A fitted model's guesses (not first-principles results).

[ML-r2SCAN] HfZr₂In₃ (P4/mmm, no. 123) (remark: probably metallic, and in good metals electrons carry most of the heat): minimum lattice contribution to the thermal conductivity = 0.67 W/(m K)
[ML-r2SCAN] La₃PdIn₃Ga₂ (P6̄2m, no. 189) (remark: probably metallic, and in good metals electrons carry most of the heat): minimum lattice contribution to the thermal conductivity = 0.56 W/(m K)
[ML-r2SCAN+U] SrCa₃NbCoO₈ (P2/c, no. 13): minimum lattice contribution to the thermal conductivity = 1.6 W/(m K)
[ML-r2SCAN] Fe₂RuAlTh (P4/mmm, no. 123) (remark: probably metallic, and in good metals electrons carry most of the heat): minimum lattice contribution to the thermal conductivity = 0.79 W/(m K)
[ML-r2SCAN] Si₃Zr₃GaN₈ (R3̄m, no. 166) (remark: probably metallic, and in good metals electrons carry most of the heat): minimum lattice contribution to the thermal conductivity = 1.9 W/(m K)
[ML-r2SCAN] Zr₃Ni₂RuZn₃ (Fmm2, no. 42) (remark: probably metallic, and in good metals electrons carry most of the heat): minimum lattice contribution to the thermal conductivity = 0.9 W/(m K)
[ML-r2SCAN] Fe₁₇Pt₂ (Fmmm, no. 69) (remark: probably metallic, and in good metals electrons carry most of the heat): minimum lattice contribution to the thermal conductivity = 1.1 W/(m K)
[ML-r2SCAN+rVV10] Sc₅SiAs₄ (R3̄m, no. 166) (remark: probably metallic, and in good metals electrons carry most of the heat): minimum lattice contribution to the thermal conductivity = 0.9 W/(m K)
[ML-r2SCAN] Co₇Ti (Fm3̄m, no. 225) (remark: probably metallic, and in good metals electrons carry most of the heat): minimum lattice contribution to the thermal conductivity = 1.3 W/(m K)
[ML-r2SCAN] La₃Co₂NiSb₄ (I4̄2d, no. 122) (remark: probably metallic, and in good metals electrons carry most of the heat): minimum lattice contribution to the thermal conductivity = 0.60 W/(m K)
[ML-r2SCAN+U] Sr₂Ni₃O₈ (C2/m, no. 12): minimum lattice contribution to the thermal conductivity = 1.3 W/(m K)
[ML-r2SCAN+U] Np(PO₄)Cl (C2/m, no. 12): minimum lattice contribution to the thermal conductivity = 0.9 W/(m K)
[ML-r2SCAN] Tb₁₂SbAs₃O₁₂ (P1̄, no. 2): minimum lattice contribution to the thermal conductivity = 0.80 W/(m K)
[ML-r2SCAN] Sr₂₈Zn₂₇In₈Cu₆ (P6̄m2, no. 187) (remark: probably metallic, and in good metals electrons carry most of the heat): minimum lattice contribution to the thermal conductivity = 0.44 W/(m K)
[ML-r2SCAN] Ti₆In₂N (I4/mmm, no. 139) (remark: probably metallic, and in good metals electrons carry most of the heat): minimum lattice contribution to the thermal conductivity = 1.0 W/(m K)
[ML-r2SCAN] Ca₂Hg₃CdO₆ (P3̄, no. 147): minimum lattice contribution to the thermal conductivity = 0.56 W/(m K)